Properties predicted by machine learning for possibly hypothetical materials (not first-principles results).

Crystal & Space group & Case & Theory & Remark & Result \\
\hline
C6H12MgN8O8 & P-1 & - & ML-HSE06 & - & electronic part of the relative permittivity (ε$_{el}$) 2.6 \\
a-Ge$_{40}$S$_{51}$Te$_{9}$ & - & - & ML-r2SCAN with HSE06's shift & a learned potential made the glass; this method failed a lab check & estimated optical gap E$_{opt}$ from Tauc extrapolation 1.4 eV \\
ordered Na$_{0.5}$Li$_{1.5}$Mo$_{3}$Se$_{3}$S & R3 & Hf replacing Mo & ML-DD-RSH-CAM & further charges may be stable & (-1/0) acceptor level above the valence band 1.3 eV \\
a-In$_{16}$Ag$_{9}$Se$_{38}$S$_{37}$ & - & - & ML-r2SCAN+rVV10 & a learned potential made the glass & elastic modulus 27 GPa \\
Hf4Ce3Te & Pmmn & - & ML-r2SCAN+rVV10 & - & plasma frequency 2.3 eV \\
Ca2SiSb6O17 & I4/mmm & Ca vacancy & ML-DD-RSH-CAM & further charges may be stable & (0/+1) donor level above the valence band 0.9 eV \\
Rb4P2O7 & P63/mmc & - & ML-r²SCAN & - & m$_{e}$* 0.5 m_e \\
Ir$_{3}$Ta & I4/mmm & Ir–Ta exchange defect, charge: 0 & ML-r²SCAN & - & formation energy of a pair of neighbouring anti-site defects 3.3 eV \\